# Predictions of a model fitted to DFT for known or invented materials

[ML-r²SCAN+rVV10 shifted to the HSE06 gap] C10H6Zn2S4 [C2/c]: birefringence at 589 nm = 0.36
[ML-r²SCAN+rVV10 shifted to the HSE06 gap] AgSbSe2 [No. 15]: birefringence at 589 nm = 1.01
[ML-r²SCAN+rVV10 shifted to the HSE06 gap] Br2Eu [No. 164]: birefringence at 589 nm = 0.071
[ML-r²SCAN shifted to the HSE06 gap] Cs2O7PbV2 [No. 4]: birefringence at 589 nm = 0.075
[ML-r²SCAN+rVV10 shifted to the HSE06 gap] Mg4Se6Sn [No. 9]: birefringence at 589 nm = 0.046
[ML-r²SCAN shifted to the HSE06 gap] ordered Ba0.2Ca0.8O [No. 12]: birefringence at 589 nm = 0.0099
[ML-r²SCAN+rVV10 shifted to the HSE06 gap] CsRbSe3Sn [No. 12]: birefringence at 589 nm = 0.171
[ML-r²SCAN+rVV10 shifted to the HSE06 gap] AgAl2Br8K [No. 147]: birefringence at 589 nm = 0.0066